Estimates for ideal, clean interfaces

Within ML-r²SCAN+rVV10, hexagonal SrPd5 (11-21)/trigonal Ti6O (10-10) is found to have a work of separation of 4.3 J/m².
Within ML-r²SCAN+rVV10, rhombohedral NiS (11-20)/rhombohedral Ba3As2O8 (0001) (remark: this method failed a lab check: work of separation) is found to have a work of separation of 0.41 J/m².
tetragonal Ca2ZnN2 (001)/cubic SrZrO3 (100) was studied in ML-r²SCAN+rVV10, where its work of separation equals 1.63 J/m².
fluorite-type PtIn2 (111)/tetragonal MnPd (001) was studied in ML-r²SCAN+rVV10, where its work of separation equals 2.5 J/m².
face-centered cubic Pt (100)/chalcopyrite CaGeN2 (001) was studied in ML-r²SCAN+rVV10 (remark: this method failed a lab check: work of separation), where its work of separation equals 3.21 J/m².
tetragonal TaMoN (001)/zircon-type HfSiO4 (110) was studied in ML-r²SCAN+rVV10 (remark: this method failed a lab check: work of separation), where its work of separation equals 1.23 J/m².
Within ML-r²SCAN+rVV10, Pm-3m ZrRh3(100) on P-421c Pd4Se(001) is found to have a work of separation of 4.14 J/m².
Within ML-r²SCAN+rVV10, Pm-3m ScAl3(110) on Fm-3m Ac(110) is found to have a work of separation of 2.05 J/m².
Within ML-r²SCAN+rVV10, orthorhombic TiGe2 (010)/cubic SrHg (111) is found to have a work of separation of 1.51 J/m².
orthorhombic ZrPtGe (100)/cubic SrTiO3 (100) was studied in ML-r²SCAN+rVV10 (remark: this method failed a lab check: work of separation), where its work of separation equals 3.25 J/m².
Within ML-r²SCAN+rVV10, F-43m ZnSe(110) on Fm-3m NaH(100) is found to have a work of separation of 0.49 J/m².
the interface between Au (001) and LaB6 (111) (calcium hexaboride structure) was studied in ML-r²SCAN+rVV10 (remark: this method has passed no lab check, and failed one on pairs that react), where its work of separation equals 1.78 J/m².
Im-3m Mo(100) on F-43m HfPdSn(100) was studied in ML-r²SCAN+rVV10 (remark: this method failed a lab check: work of separation), where its work of separation equals 4.77 J/m².
I4/m Nb5Te4(100) on Fm-3m Co2MnSn(110) was studied in ML-r²SCAN+rVV10, where its work of separation equals 1.15 J/m².
P212121 ZnO2H2(001) on Cmmm CdUO4(010) was studied in ML-r²SCAN+rVV10, where its work of separation equals 0.73 J/m².
Within ML-r²SCAN+rVV10, hexagonal V2AlC (0001)/tetragonal MgSiAs2 (001) (remark: this method failed a lab check: work of separation) is found to have a work of separation of 3.08 J/m².
Within ML-r²SCAN+rVV10, tetragonal MoO2 (100)/tetragonal Mo5Ge3 (110) is found to have a work of separation of 2.48 J/m².
β-Ta2N (10-10)/body-centered cubic Nb (110) was studied in ML-r²SCAN+rVV10, where its work of separation equals 4.33 J/m².
chalcopyrite AgGaTe2 (101)/cubic ScAuSn (110) was studied in ML-r²SCAN+rVV10, where its work of separation equals 1.39 J/m².
Within ML-r²SCAN+rVV10, D03 LaMg3 (110)/orthorhombic Cu2GeTe3 (010) is found to have a work of separation of 1.55 J/m².
Within ML-r²SCAN+rVV10, CuZn(110) on SiO2(100) (rutile structure) (remark: this method failed a lab check: a work of adhesion's change between two substrates) is found to have a work of separation of 0.28 J/m².
FeB-type ZrGe (110)/tetragonal Ta3B2 (110) was studied in ML-r²SCAN+rVV10, where its work of separation equals 3.64 J/m².
β-DyH2 (110)/tetragonal Ta2Se (001) was studied in ML-r²SCAN+rVV10, where its work of separation equals 0.86 J/m².
cubic Laves phase YRh2 (110)/cubic SiGe (110) was studied in ML-r²SCAN+rVV10 (remark: this method failed a lab check: work of separation), where its work of separation equals 3.68 J/m².
Within ML-r²SCAN+rVV10, cubic BaMoO3 (111)/tetragonal Sn (100) is found to have a work of separation of 2.2 J/m².
Within ML-r²SCAN+rVV10, tetragonal AlGaAs2 (001) [zincblende (100)]/orthorhombic SrSnO3 (101) is found to have a work of separation of 1.39 J/m².
Within ML-r²SCAN+rVV10, body-centered cubic Ta (110)/tetragonal CuAu (110) is found to have a work of separation of 4.3 J/m².
Within ML-r²SCAN+rVV10, cubic Laves phase YRh2 (111)/rutile-type IrO2 (101) is found to have a work of separation of 4.58 J/m².
Within ML-r²SCAN+rVV10, cubic Pd3Sn (100)/cubic Ca (100) is found to have a work of separation of 3.02 J/m².
MgCu2-type NdPt2 (111)/cubic Cu3Au (111) was studied in ML-r²SCAN+rVV10, where its work of separation equals 3.01 J/m².
the interface between W (110) and ThO2 (110) (fluorite structure) was studied in ML-r²SCAN+rVV10 (remark: this method failed a lab check: a work of adhesion's change between two substrates), where its work of separation equals 1.51 J/m².
P63/mmc PtSn(10-11) on F-43m NiMnSb(100) was studied in ML-r²SCAN+rVV10, where its work of separation equals 2.95 J/m².